Estimated by a model fitted to DFT

Formula & Theory & Remark & Result \\
\hline
tetragonal HfSiS(001)/rhombohedral B(01-12) & ML-r2SCAN+rVV10 & this method failed a lab check: work of separation & work of separation per unit area 1.85 J/m^2 \\
cubic YPd3(110)/cubic Li(100) & ML-r2SCAN+rVV10 & - & work of separation per unit area 2.57 J/m^2 \\
cubic AlSb(110)/orthorhombic GdGaO3(001) & ML-r2SCAN+rVV10 & - & work of separation per unit area 1.19 J/m^2 \\
cubic SrHg(100)/monoclinic NdSe2(100) & ML-r2SCAN+rVV10 & this method failed a lab check: work of separation & work of separation per unit area 1.31 J/m^2 \\
I4/mcm Mo2B(001) on P213 ZrOS(100) & ML-r2SCAN+rVV10 & this method failed a lab check: work of separation & work of separation per unit area 3.13 J/m^2 \\
cubic Si(100)/cubic LiI(100) & ML-r2SCAN+rVV10 & - & work of separation per unit area 0.5 J/m^2 \\
orthorhombic NiGe(101)/cubic Na2S(111) & ML-r2SCAN+rVV10 & this method failed a lab check: work of separation & work of separation per unit area 0.54 J/m^2 \\
P-62m Pt2Ge(11-21) on I4/mmm TiGa3(101) & ML-r2SCAN+rVV10 & - & work of separation per unit area 3.09 J/m^2 \\
cubic NaCl(100)/cubic CeO2(111) & ML-r2SCAN+rVV10 & - & work of separation per unit area 0.29 J/m^2 \\
cubic HfB12(100)/hexagonal Nb3Te4(10-10) & ML-r2SCAN+rVV10 & - & work of separation per unit area 1.73 J/m^2 \\
rhombohedral HgIn(01-12)/hexagonal Sr(0001) & ML-r2SCAN+rVV10 & - & work of separation per unit area 1.64 J/m^2 \\
tetragonal BaMoO4(001)/tetragonal BaTiO3(100) & ML-r2SCAN+rVV10 & - & work of separation per unit area 1.18 J/m^2 \\
orthorhombic ZrSi2(021)/tetragonal V3B2(100) & ML-r2SCAN+rVV10 & - & work of separation per unit area 4.1 J/m^2 \\
tetragonal CoGa3(001)/hexagonal C(0001) & ML-r2SCAN+rVV10 & - & work of separation per unit area 0.35 J/m^2 \\
tetragonal CdSnP2(110)/rhombohedral KSmS2(10-14) & ML-r2SCAN+rVV10 & - & work of separation per unit area 0.55 J/m^2 \\
Si-ended V3Si(111) covered by Sc(0001) & ML-r2SCAN+rVV10 & this method has passed no lab check, and failed one on pairs that react & interface separation energy 3.57 J/m^2 \\
cubic Li3Sb(100)/tetragonal LaOF(001) & ML-r2SCAN+rVV10 & - & work of separation per unit area 1.07 J/m^2 \\
P4bm Ba2TiSi2O8(100) on Pnnm OsP2(010) & ML-r2SCAN+rVV10 & - & work of separation per unit area 0.99 J/m^2 \\
orthorhombic ScGe(001)/tetragonal NbPd3(001) & ML-r2SCAN+rVV10 & - & work of separation per unit area 3.36 J/m^2 \\
Pnnm CrB4(001) on R-3m SrSn2As2(0001) & ML-r2SCAN+rVV10 & - & work of separation per unit area 1.21 J/m^2 \\
cubic Nb(100)/tetragonal Ta2Ni(101) & ML-r2SCAN+rVV10 & - & work of separation per unit area 4.48 J/m^2 \\
Fm-3m VH2(110) on P-3m1 Ni2In3(10-10) & ML-r2SCAN+rVV10 & - & work of separation per unit area 2.47 J/m^2 \\
Pm-3m BaMoO3(110) on I4/m Ti5Se4(100) & ML-r2SCAN+rVV10 & - & work of separation per unit area 1.23 J/m^2 \\
HfSi(210) covered by CuZn(110) & ML-r2SCAN+rVV10 & this method has passed no lab check, and failed one on pairs that react & interface separation energy 2.65 J/m^2 \\